Estimated by a model fitted to DFT

- hafnium oxide (#29), hafnium–nitrogen defect pair (Hf_i–N_O): ML-predicted hybrid DFT (HSE06) pairing energy for (N_O–Hf_i)[-] from N_O[-] + Hf_i[0] (energy released on pairing) 0.51 eV
- 3C-SiC (F-43m), Se on Si's site next to W on C's site: ML-estimated hybrid DFT (HSE06) (remark: shallow levels aren't counted) charge-state transition level (2+/4+) referenced to the VBM 0.55 eV